ML estimates for known or invented materials

## Ag3 Ca1 (Pmmn)
ML-r2SCAN meta-GGA results
ρ(300 K): 7.2 μΩ cm

## Pd2 Se6 Te1 (P3̄1m)
ML-r2SCAN+rVV10 results
bulk modulus B: 49.4 GPa

## B4 Mg3 Sn2 (P3̄m1)
ML-r2SCAN+rVV10 results
bulk modulus B: 87 GPa

## Ag1 In1 O8 S2 (C2/m), (112) face, from the bulk band edges
ML-r2SCAN meta-GGA results
E_vac − E_VBM: 7.41 eV

## Al1 Cu1 S5 Zn3 (P1), (001) face
an ML model of the study of adsorption in HSE06+D4 (starting from r2SCAN's structures) results
S adsorption energy (HSE06+D4): 0.64 eV

## lanthanum orthovanadate (I4₁/amd), N_{O}
ML-HSE06 hybrid DFT results
remark: further charges may be stable
(+1/0) donor level above the valence band: 1.39 eV

## MgAl4SiP6 (P-421m), (100) surface
ML-r2SCAN meta-GGA results
specific surface energy: 1.03 J m-2

## Ru1 Si1 Te1 (P2₁), (101̄) face, from the bulk band edges
ML-r2SCAN meta-GGA results
E_vac − E_VBM: 5.02 eV

## BiAlO3/LaScO3 on SrTiO3(001)
an ML model of a dielectric-dependent hybrid + SOC results
remark: this method failed a lab check
conduction band offset E_c(LaScO₃) − E_c(BiAlO₃): 2.80 eV

## F-43m ZnSe(110) on Pbcn Rh2S3(100)
ML-r2SCAN+rVV10 with HSE06 band edges results
valence band offset E_v(ZnSe) − E_v(Rh₂S₃): -0.55 eV

## In4 Pt19 Zr5 (P3̄c1)
ML-DFT (PBEsol) results
shear modulus of elasticity: 78 GPa

## B3 Be1 S1 Sc3 (P3m1), (112̄0) face
ML-rev-vdW-DF2 results
specific surface energy: 1.94 J m-2

## NiWB metallic glass (atomic ratio Ni:W:B = 55:27:18)
ML-r2SCAN meta-GGA results
remark: a learned potential made the glass; the modulus is about 15% above a fully relaxed glass's
Young's modulus of elasticity: 181 GPa

## Ca2 Co1 Mo1 O6 (C2/m), (201̄) face, from the bulk band edges
ML-r2SCAN+U results
E_vac − E_VBM: 4.56 eV

## HoMnCd2In6Pb3 (Cmcm)
ML-r2SCAN meta-GGA results
bulk modulus B: 48.3 GPa

## AlSbO2I2 (C2/c), (301) surface, from the bulk band edges
ML-HSE06 hybrid DFT results
E_vac − E_VBM: 6.38 eV

## In1 Na1 O6 Se2 (Pnma)
ML-HSEsol results
electronic part of the relative permittivity (ε_el): 3.09

## 6H-SiC(0001̄) contacted by YB₁₂
ML-r2SCAN meta-GGA results
interface energy per unit area: 1.58 J m-2

## Al1 La1 O6 W1 (P312), at 300 kelvin
ML-r2SCAN+U results
κ_L (isotopically pure): 3.7 W m-1 K-1

## WRe electrode on a-Al₂O₃
ML-r2SCAN meta-GGA results
remark: a learned potential made the glass
work of separation W_sep without relaxation: 2.50 J m-2

## I4/mmm Bi₂O₂Te(103)/F4̄3m GaAs(111)B heterointerface, lattice match 2
ML-r2SCAN+rVV10 with HSE06 band edges results
valence band offset E_v(Bi₂O₂Te) − E_v(GaAs): -0.36 eV

## Cl4 Cs1 K1 Mg1 (Pnma)
ML-r2SCAN meta-GGA results
shear modulus of elasticity: 5.4 GPa

## As2 Ni2 O8 Ra1 (R3̄), V_{Ra}⁰, radium chemical potential at its upper limit
ML-r2SCAN+U results
formation enthalpy: 11.25 eV

## B1 Gd1 Mn2 Mo1 (Cm)
ML-r2SCAN meta-GGA results
ħω_p: 2.07 eV

## Au1 Cu1 S1 (C2/m)
ML-r2SCANh results
formation energy per atom: -0.16 eV per atom

## Ga₂AsSb(001) contacted by Zr₅Si₃
ML-r2SCAN meta-GGA results
interface energy per unit area: 0.16 J m-2

## Be1 Cl4 Cs2 (Pnma)
ML-r2SCAN+rVV10 results
estimated band gap: 6.42 eV

## amorphous Nb55W38Si7 oxide
ML-r2SCAN meta-GGA results
remark: a learned potential made the glass
zero-frequency dielectric constant: 14.7

## InAlP₂(110) contacted by NbPd₃
ML-r2SCAN meta-GGA results
interface energy per unit area: 0.41 J m-2

## In2 Na1 Ni11 (Ibam)
ML-r2SCAN meta-GGA results
formation energy per atom: 0.04 eV per atom

## MoIr2 (Pmmn), (110) surface
ML-r2SCAN meta-GGA results
specific surface energy: 3.03 J m-2

## Mo(111)/α-In₂Se₃ monolayer (tetrahedral In down) junction
ML-r2SCAN+rVV10 results
ideal work of separation (unrelaxed): 4.82 J m-2